Surrogate-model predictions

the orthorhombic ScGe(010)/tetragonal Pa(110) interface was studied in ML-estimated r2SCAN+rVV10, where its work of interfacial separation equals 2.3 J/m².